Estimated by a model fitted to DFT

Task: estimate the ML-estimated r²SCAN+rVV10 result for cubic Ge(111) on top of trigonal SrMg₂As₂(0001).
Answer: W_sep 1.19 J/m^2

Task: estimate the ML-estimated r²SCAN+rVV10 result for cubic CdSe(100) on top of tetragonal K₂MgH₄(001).
Answer: W_sep 0.52 J/m^2